Surrogate-model predictions for known or invented materials (not simulated directly):

Compound  Theory  Remark  Result
GaAs0.6875Sb0.3125/AlAs on GaP(001)  ML-HSE06 + spin-orbit coupling  this method failed a lab check  conduction band offset of AlAs with respect to GaAs$_{0.6875}$Sb$_{0.3125}$ -0.31 eV
Zn0.625Cd0.375Se/Hg0.25Zn0.25Cd0.1875Mg0.3125Se on Zn0.625Cd0.375Se(001)  ML-HSE06 + spin-orbit coupling  this method failed a lab check  conduction band offset of Hg$_{0.25}$Zn$_{0.25}$Cd$_{0.1875}$Mg$_{0.3125}$Se with respect to Zn$_{0.625}$Cd$_{0.375}$Se -0.29 eV
Hg$_{0.6875}$Zn$_{0.1875}$Cd$_{0.125}$S$_{0.0625}$Te$_{0.9375}$/CdSeTe (Te fraction 0.75) heterojunction on a (001) CdTe substrate  ML-HSE06 + spin-orbit coupling  this method failed a lab check  conduction band offset of CdSe$_{0.25}$Te$_{0.75}$ with respect to Hg$_{0.6875}$Zn$_{0.1875}$Cd$_{0.125}$S$_{0.0625}$Te$_{0.9375}$ 0.60 eV
GaAsP (P fraction 0.375)/Hg$_{0.125}$Zn$_{0.6875}$Cd$_{0.1875}$Se heterojunction on a (001) GaAs substrate  ML-HSE06 + spin-orbit coupling  this method failed a lab check  conduction band offset of Hg$_{0.125}$Zn$_{0.6875}$Cd$_{0.1875}$Se with respect to GaAs$_{0.625}$P$_{0.375}$ -0.54 eV
InGaP (In fraction 0.0625)/Al$_{0.0625}$Ga$_{0.9375}$As$_{0.25}$P$_{0.75}$ heterojunction on a (001) GaAs substrate  ML-HSE06 + spin-orbit coupling  this method failed a lab check  conduction band offset of Al$_{0.0625}$Ga$_{0.9375}$As$_{0.25}$P$_{0.75}$ with respect to In$_{0.0625}$Ga$_{0.9375}$P 0.06 eV
Al0.75Ga0.25As/Hg0.6875Mg0.3125S0.9375Se0.0625 on GaAs(110)  ML-HSE06 + spin-orbit coupling  this method failed a lab check  conduction band offset of Hg$_{0.6875}$Mg$_{0.3125}$S$_{0.9375}$Se$_{0.0625}$ with respect to Al$_{0.75}$Ga$_{0.25}$As -1.23 eV
InGaSb (In fraction 0.9375)/In$_{0.6875}$Al$_{0.3125}$P$_{0.1875}$Sb$_{0.8125}$ heterojunction on a (001) In$_{0.8125}$Ga$_{0.1875}$Sb substrate  ML-HSE06 + spin-orbit coupling  this method failed a lab check  conduction band offset of In$_{0.6875}$Al$_{0.3125}$P$_{0.1875}$Sb$_{0.8125}$ with respect to In$_{0.9375}$Ga$_{0.0625}$Sb 0.19 eV
Cd$_{0.125}$Mg$_{0.875}$Se$_{0.875}$Te$_{0.125}$/In$_{0.75}$Al$_{0.25}$P$_{0.3125}$Sb$_{0.6875}$ heterojunction on a (001) GaSb substrate  ML-HSE06 + spin-orbit coupling  this method failed a lab check  conduction band offset of In$_{0.75}$Al$_{0.25}$P$_{0.3125}$Sb$_{0.6875}$ with respect to Cd$_{0.125}$Mg$_{0.875}$Se$_{0.875}$Te$_{0.125}$ -0.34 eV